AlN(0001̄)–NiAs interface by ML-r²SCAN with HSE06 band edges (remark: this method failed a lab check) -> barrier height Φ_Bn 3.1 eV
c-BN(110)–ScSe interface by ML-r²SCAN with HSE06 band edges (remark: this method failed a lab check) -> barrier height Φ_Bn 2.6 eV
β-Ga₂O₃(100)–Er interface by ML-r²SCAN with HSE06 band edges (remark: this method failed a lab check; 4f levels left out) -> barrier height Φ_Bn 0.1 eV
GaN(101̄0)–YSn₃ interface by ML-r²SCAN with HSE06 band edges (remark: this method failed a lab check) -> barrier height Φ_Bn 0.8 eV